{"compound": "Pd3Ti on top of amorphous ZrO2", "method": "ML-r²SCAN", "remark": "a learned potential made the glass", "unrelaxed work of separation [J/m²]": 2.0}
{"compound": "crystalline Pt3Nb on top of amorphous Al2O3, with 2 O/nm² at the interface", "method": "ML-r²SCAN", "remark": "a learned potential made the glass", "unrelaxed work of separation [J/m²]": 2.6}
{"compound": "Os3Ti on top of amorphous Al2O3, with 2 O/nm² at the interface", "method": "ML-r²SCAN", "remark": "a learned potential made the glass", "unrelaxed work of separation [J/m²]": 2.4}
{"compound": "crystalline HfRu on amorphous Al2O3", "method": "ML-r²SCAN", "remark": "a learned potential made the glass", "unrelaxed work of separation [J/m²]": 3.5}
{"compound": "crystalline AuNb on top of amorphous SiO2", "method": "ML-r²SCAN", "remark": "a learned potential made the glass", "unrelaxed work of separation [J/m²]": 1.3}
{"compound": "largely disordered La3Pt on top of amorphous HfO2", "method": "ML-r²SCAN", "remark": "a learned potential made the glass", "unrelaxed work of separation [J/m²]": 3.6}
{"compound": "CaFe on top of amorphous HfO2", "method": "ML-r²SCAN", "remark": "a learned potential made the glass", "unrelaxed work of separation [J/m²]": 2.6}
{"compound": "WSb on top of amorphous Al2O3", "method": "ML-r²SCAN", "remark": "a learned potential made the glass", "unrelaxed work of separation [J/m²]": 0.2}